compound; space group; system; method; remark; result
rhombohedral HoNaTe2; R-3m; -; ML-r2SCAN+rVV10; -; mean electron effective mass 0.44 electron masses
monoclinic CoCu2F9; C2/m; -; ML-r2SCAN+U; -; mean electron effective mass 2.9 electron masses
rhombohedral Ba3B2O6; R-3c; -; ML-DFT-r2SCAN; -; electronic permittivity 3.11
monoclinic ScY2CaS4; P2/m; -; ML-DFT-r2SCAN; -; predicted band gap 0.00 eV
orthorhombic ScSbTe3; Fdd2; -; ML-r2SCAN+rVV10; -; shear modulus 18.8 GPa
TaPt6Sn; P4/mmm; -; ML-DFT-r2SCAN; -; shear modulus 70 GPa
triclinic C9Na6Cl4N4O2; P-1; -; ML-r2SCAN+rVV10; -; mean electron effective mass 5.6 electron masses
Sc4NiPt; P4/mcc; -; ML-DFT-r2SCAN; -; plasma frequency 2.10 eV
Cd0.8125Mg0.1875S0.125Te0.875–ZnMgTe (Zn content 43.75%) heterointerface on a (001) CdTe substrate; -; -; ML-HSE06 with spin–orbit coupling; this method failed a lab check; electron barrier from the first layer into the second 0.71 eV
C49-TiSi2 on ZnO(000-1); -; -; ML-r2SCAN with HSE06 band edges; this method failed a lab check; electron barrier 0.31 eV
KMnVO4; R-3; neutral O vacancy, O-rich; ML-r2SCAN+U; -; formation energy 5.16 eV
Ca3BeGa8Se6S10; P21/c; -; ML-DFT-r2SCAN; -; mean electron effective mass 0.39 electron masses
cubic ZrC(100) slab; Fm-3m; -; an ML model of the study of adsorption in HSE06+D4 (starting from r2SCAN's structures); -; adsorption energy of H by HSE06+D4 -0.75 eV
orthorhombic PdSi; Pnma; neutral Si monovacancy (V_Si), silicon-rich environment; ML-DFT-r2SCAN; -; formation energy 0.71 eV
Fm-3m AgBr(100) on Fm-3m BaO(100); -; -; ML-r2SCAN+rVV10; this method failed a lab check; work of separation 0.75 J/m²
güggenite (MgCu2O3); -; -; ML-DFT-HSE06; -; electronic permittivity 4.67